tetragonal double perovskite Sr2CaWO6 by ML-DFT-r2SCAN => electron effective mass 1.07 mₑ
Li2Mg3In7IO18 (space group R-3m, no. 166) by ML-DFT-HSE06 => estimated band gap Eg 2.91 eV
Al0.5Ga0.5As0.0625P0.9375/MgSe0.625Te0.375 heterostructure on a (110) Hg0.625Zn0.375Se substrate by ML-HSE06 + SOC (remark: this method failed a lab check) => band offset VBM(Al0.5Ga0.5As0.0625P0.9375) − VBM(MgSe0.625Te0.375) 0.72 eV
SrLaCu4 (space group Pmmm, no. 47), Cu and La on each other's sites, charge: 0 by ML-DFT-r2SCAN => antisite pair formation energy (nearby sites) 2.69 eV
(11-20) Ba4Si9Sn3O28 surface (space group R-3, no. 148) by ML-DFT-r2SCAN => ionization potential 6.07 eV
Zr3MnRh2 (space group P-1, no. 2) by ML-DFT-r2SCAN => plasma energy 2.43 eV
RbBe4P3 (space group P4/mmm), Sn on P's site by ML-r²SCAN+rVV10 with HSE06 band edges (remark: further charges may be stable) => charge-state transition level (0/1-) referenced to the VBM 0.65 eV
Cs6K3In2Ga15Sb20 (space group Pm, no. 6) by ML-r²SCAN+rVV10 => average LTC at room temperature excluding isotope scattering, from r2SCAN Boltzmann transport calculations 0.87 W/mK
In0.9375Al0.0625As0.875Sb0.125/In0.875Al0.125As0.5Sb0.5 heterostructure on a (001) InP substrate by ML-HSE06 + SOC (remark: this method failed a lab check) => band offset CBM(In0.875Al0.125As0.5Sb0.5) − CBM(In0.9375Al0.0625As0.875Sb0.125) 0.40 eV
NiCo8 (space group I4/mmm), (301) surface by an ML model of the study of adsorption in HSE06+D4 (starting from r²SCAN's structures) => S adsorption energy (HSE06+D4) -2.22 eV
(001) La3TlPIrO7 surface (space group P-1, no. 2), from the bulk band edges by ML-DFT-r2SCAN => ionization potential 3.65 eV
Sc4AsTe3 (space group I4/mmm, no. 139) by ML-PBEsol + SOC => intrinsic resistivity at 300 K 40.8 micro-ohm cm